We used a machine-learned model to estimate what the named method would give for every value below; these are not calculations or measurements. Some random noise has been added.

Estimated binding energy (cost of moving the two defects far apart, all species neutral) for InP (F-43m) containing Ti substituting for In and Pd at a site normally held by In as nearest neighbours (ML-predicted HSE06): 0.7 eV.
For the 1NN complex of Te on the S sublattice with Al substituting for Mo in monolayer MoS2, the ML-predicted HSE06 neutral binding energy (referenced to the two isolated neutral defects, positive if pairing is favoured) is 0.62 eV.
The value we adopt for the ML-predicted HSE06 neutral-state binding energy of Mn on the Mo sublattice next to substitutional Si on the Se site in monolayer MoSe2 is about 0.9 eV.
The table lists the ML-predicted HSE06 binding energy (separated minus paired, all defects neutral) for interstitial Nb in the first coordination shell of the Sc_i defect in Y2O3 as 0.9 eV.
The ML-predicted HSE06 number for the neutral-pair binding energy (positive when the pair is more stable than its separate neutral parts) of the Ba-on-Zr substitution next to a single Co atom replacing Zr in monoclinic ZrO2 is 0.3 eV.
If ML-predicted HSE06 is used for one Au atom in an interstitial position with Nb occupying one Be site as its nearest neighbour in wurtzite BeO, the resulting pair dissociation energy (energy needed to split the neutral pair into isolated neutral defects) is about 2.6 eV.
With ML-predicted HSE06, the neutral-state binding energy for substitutional O on the S site immediately neighbouring a single Co atom replacing W in WS2 (P63/mmc) is 0.3 eV.
Result for the nearest-neighbour configuration of the Zn monovacancy and the Hf-on-Zn substitution in crystalline InGaZnO4, with Ga and Zn ordered in rows, ML-predicted HSE06 level, association energy (energy released on pairing, with all species neutral): 4.0 eV.
When F on the O sublattice and Pd on the Mg sublattice on neighbouring sites in rock-salt MgO is treated with ML-predicted HSE06, the pair binding energy (energy of the isolated neutral defects minus that of the neutral pair) is about 2.96 eV.
In the ML-predicted HSE06 description of the nearest-neighbour configuration of Ni substituting for Y and a single Fe interstitial in Y2O3, the neutral-state binding energy is 2.7 eV.
The ML-predicted HSE06 prediction for the pairwise binding energy of the nearest-neighbour pair of an extra Mn atom between lattice sites and Bi at a site normally held by O in Al2O3 (R-3c) (remark: all defects neutral) is 3.7 eV.
Our ML-predicted HSE06 estimate of the pairwise binding energy for one Pt atom in place of a host In atom and a vacancy left by a missing In atom on neighbouring sites in bixbyite In2O3 (remark: all defects neutral) is 0.9 eV.
At the ML-predicted HSE06 level, the binding energy (energy released when two neutral defects form a neutral pair) for the first-neighbour pair formed by an extra N atom between lattice sites and an interstitial Hf atom in GaN (P63mc) is about 3.56 eV.
We consider the H-on-As substitution and interstitial Cr in adjacent positions in the zinc-blende BAs lattice, for which the ML-predicted HSE06 defect-pair binding energy (all species neutral, positive for attraction) is 2.81 eV.
Here the pair binding energy (energy of the isolated neutral defects minus that of the neutral pair) for a defect pair in ZnS with one Sr atom in place of a host Zn atom next to one P atom in place of a host S atom is given by ML-predicted HSE06 as 0.59 eV.
Question: For interstitial Nb with an interstitial Cu atom as its nearest neighbour in HfSiO4, what is the binding energy (drop in energy from two distant neutral defects to one neutral pair) in ML-predicted HSE06? Answer: -0.3 eV.
Modelling an extra O atom between lattice sites next to an extra Mo atom between lattice sites in GaP (F-43m) (remark: all defects neutral) with ML-predicted HSE06, one finds that the pairwise binding energy is about 1.6 eV.
Turning to an extra Al atom between lattice sites next to an interstitial Ni atom in hafnon, HfSiO4, the ML-predicted HSE06 neutral complex binding energy amounts to about 0.01 eV.
